# ML estimates for materials that may not exist

Within ML-r²SCAN+U, Cl2 Np1 O2 (space group No. 62) is found to have a ΔHf of -2.33 eV/atom.

Within ML-PBEsol+SOC, Mg1 Pd1 Sn1 V4 Zn1 (space group No. 12) is found to have a room-temperature resistivity of 87 μΩ-cm.

Within ML-r2SCAN, C1 Sc2 Sn1 (space group No. 166) is found to have an estimated band gap of 0.00 eV.

A native Ba interstitial (Ba_{i}) in Al4 Ba6 Ga2 O15 (space group No. 74) was studied in ML-r²SCAN with HSE06 band edges (remark: further charges may be stable), where its acceptor ionization energy (-/0) equals 4.02 eV.

Within ML-HSE06, the (001) surface of calcium magnesium silicide (CaMgSi) (space group No. 62) (from the bulk band edges) is found to have an ionization potential of 2.44 eV.

Within ML-HSE06 on a learned potential's paths, O diffusion via vacancies in O3 Ra1 Sn1 (space group No. 221) (ion charge: -2, path: the easiest) is found to have a migration barrier of 0.90 eV.

Within ML-r²SCAN+rVV10, B-Si-Ba-O glass (cation ratio B:Si:Ba = 76:21:3) (remark: a learned potential made the glass) is found to have a mass density of 2.12 g/cm3.

Within ML-r²SCAN+rVV10, Ba3 In10 Sb2 Te15 (space group No. 97) is found to have a hole mass of 0.68 m_e.

Cu1 Ga1 S3 Zn1 (space group No. 6) was studied in ML-r2SCAN, where its CBM effective mass equals 0.197 m_e.

A N dopant on a S site (NS) in Ag1 Ga1 Mg2 S4 (space group No. 121) was studied in ML-r²SCAN with HSE06 band edges (remark: further charges may be stable), where its acceptor ionization energy (-/0) equals 1.02 eV.

Cu1 S2 Sc1 (space group No. 166) (evaluated at temperature T = 300 K) was studied in ML-r2SCAN, where its κL (isotopically pure) equals 5.5 W m⁻¹ K⁻¹.

Au1 Ga1 Pt3 Si3 Ti4 (space group No. 146) was studied in ML-r2SCAN, where its estimated band gap equals 0.89 eV.

Within ML-r2SCAN, Ir1 O4 Si1 (space group No. 65) is found to have a modulus of elasticity in shear of 154 GPa.

Gd1 Nd1 O3 (space group No. 5) was studied in ML-r²SCAN+U, where its CBM effective mass equals 0.60 m_e.

Si0.584N0.416:H glass (23 at.% H, 2.081 g/cm3) was studied in ML-r²SCAN+rVV10 (remark: a learned potential made the glass), where its elastic modulus equals 93 GPa.

Within ML-r2SCAN, the Cu–Hg exchange defect in Cu2 Ge1 Hg1 S4 (space group No. 31) (charge: 0) is found to have a close anti-site pair energy of 0.32 eV.